Machine-learning estimates (not first-principles results).

β-Al1.25In0.25Ga0.5O3/β-Al1.5Ga0.5O3 on β-Al0.75Ga1.25O3(001) by an ML model of a dielectric-dependent hybrid with spin–orbit coupling (remark: this method failed a lab check) => valence-band edge of β-Al<sub>1.25</sub>In<sub>0.25</sub>Ga<sub>0.5</sub>O<sub>3</sub> above that of β-Al<sub>1.5</sub>Ga<sub>0.5</sub>O<sub>3</sub> 0.14 eV
β-(In<sub>x</sub>Ga<sub>1−x</sub>)<sub>2</sub>O<sub>3</sub> (x = 0.125)/β-(Al<sub>x</sub>In<sub>1−x</sub>)<sub>2</sub>O<sub>3</sub> (x = 0.75) heterojunction, pseudomorphic on β-In<sub>2</sub>O<sub>3</sub>(010) by an ML model of a dielectric-dependent hybrid with spin–orbit coupling (remark: this method failed a lab check) => valence-band edge of β-In<sub>0.25</sub>Ga<sub>1.75</sub>O<sub>3</sub> above that of β-Al<sub>1.5</sub>In<sub>0.5</sub>O<sub>3</sub> 0.26 eV
Ba<sub>0.5</sub>Sr<sub>0.5</sub>Sn<sub>0.5</sub>Ge<sub>0.5</sub>O<sub>3</sub>/Ba<sub>x</sub>Sr<sub>1−x</sub>TiO<sub>3</sub> (x = 0.5) heterojunction, pseudomorphic on PbZr<sub>0.25</sub>Ge<sub>0.75</sub>O<sub>3</sub>(001) by an ML model of a dielectric-dependent hybrid with spin–orbit coupling (remark: this method failed a lab check) => valence-band edge of Ba<sub>0.5</sub>Sr<sub>0.5</sub>Sn<sub>0.5</sub>Ge<sub>0.5</sub>O<sub>3</sub> above that of Ba<sub>0.5</sub>Sr<sub>0.5</sub>TiO<sub>3</sub> -0.56 eV
β-AlIn0.5Ga0.5O3/β-Al1.5In0.25Ga0.25O3 on β-AlGaO3(010) by an ML model of a dielectric-dependent hybrid with spin–orbit coupling (remark: this method failed a lab check) => valence-band edge of β-AlIn<sub>0.5</sub>Ga<sub>0.5</sub>O<sub>3</sub> above that of β-Al<sub>1.5</sub>In<sub>0.25</sub>Ga<sub>0.25</sub>O<sub>3</sub> 0.21 eV
KTa0.75Sb0.25O3/Ca0.5Pb0.5HfO3 on BaTiO3(001) by an ML model of a dielectric-dependent hybrid with spin–orbit coupling (remark: this method failed a lab check) => valence-band edge of KTa<sub>0.75</sub>Sb<sub>0.25</sub>O<sub>3</sub> above that of Ca<sub>0.5</sub>Pb<sub>0.5</sub>HfO<sub>3</sub> -1.41 eV
BiGaO<sub>3</sub>/AgTa<sub>x</sub>Sb<sub>1−x</sub>O<sub>3</sub> (x = 0.5) heterojunction, pseudomorphic on LaAl<sub>0.75</sub>Ga<sub>0.25</sub>O<sub>3</sub>(001) by an ML model of a dielectric-dependent hybrid with spin–orbit coupling (remark: this method failed a lab check) => valence-band edge of BiGaO<sub>3</sub> above that of AgTa<sub>0.5</sub>Sb<sub>0.5</sub>O<sub>3</sub> 0.54 eV
CaZr<sub>x</sub>Sn<sub>1−x</sub>O<sub>3</sub> (x = 0.75)/BaTiO<sub>3</sub> heterojunction, pseudomorphic on KNb<sub>0.75</sub>Sb<sub>0.25</sub>O<sub>3</sub>(001) by an ML model of a dielectric-dependent hybrid with spin–orbit coupling (remark: this method failed a lab check) => valence-band edge of CaZr<sub>0.75</sub>Sn<sub>0.25</sub>O<sub>3</sub> above that of BaTiO<sub>3</sub> -0.89 eV
K<sub>x</sub>Ag<sub>1−x</sub>NbO<sub>3</sub> (x = 0.5)/La<sub>x</sub>Y<sub>1−x</sub>ScO<sub>3</sub> (x = 0.5) heterojunction, pseudomorphic on KTaO<sub>3</sub>(001) by an ML model of a dielectric-dependent hybrid with spin–orbit coupling (remark: this method failed a lab check) => valence-band edge of K<sub>0.5</sub>Ag<sub>0.5</sub>NbO<sub>3</sub> above that of La<sub>0.5</sub>Y<sub>0.5</sub>ScO<sub>3</sub> 0.41 eV
LaSc<sub>x</sub>Lu<sub>1−x</sub>O<sub>3</sub> (x = 0.25)/K<sub>x</sub>Na<sub>1−x</sub>TaO<sub>3</sub> (x = 0.5) heterojunction, pseudomorphic on La<sub>0.5</sub>Bi<sub>0.5</sub>In<sub>0.5</sub>Y<sub>0.5</sub>O<sub>3</sub>(001) by an ML model of a dielectric-dependent hybrid with spin–orbit coupling (remark: this method failed a lab check) => valence-band edge of LaSc<sub>0.25</sub>Lu<sub>0.75</sub>O<sub>3</sub> above that of K<sub>0.5</sub>Na<sub>0.5</sub>TaO<sub>3</sub> 0.17 eV
β-Al0.75In0.25GaO3/β-Al1.5Ga0.5O3 on β-Al0.5In0.25Ga1.25O3(010) by an ML model of a dielectric-dependent hybrid with spin–orbit coupling (remark: this method failed a lab check) => valence-band edge of β-Al<sub>0.75</sub>In<sub>0.25</sub>GaO<sub>3</sub> above that of β-Al<sub>1.5</sub>Ga<sub>0.5</sub>O<sub>3</sub> 0.16 eV
β-(Al<sub>x</sub>In<sub>1−x</sub>)<sub>2</sub>O<sub>3</sub> (x = 0.75)/β-(Al<sub>x</sub>Ga<sub>1−x</sub>)<sub>2</sub>O<sub>3</sub> (x = 0.25) heterojunction, pseudomorphic on β-In<sub>0.5</sub>Ga<sub>1.5</sub>O<sub>3</sub>(−201) by an ML model of a dielectric-dependent hybrid with spin–orbit coupling (remark: this method failed a lab check) => valence-band edge of β-Al<sub>1.5</sub>In<sub>0.5</sub>O<sub>3</sub> above that of β-Al<sub>0.5</sub>Ga<sub>1.5</sub>O<sub>3</sub> -0.20 eV
BiScO3/PbZr0.5Ti0.5O3 on SrHfO3(001) by an ML model of a dielectric-dependent hybrid with spin–orbit coupling (remark: this method failed a lab check) => valence-band edge of BiScO<sub>3</sub> above that of PbZr<sub>0.5</sub>Ti<sub>0.5</sub>O<sub>3</sub> -0.20 eV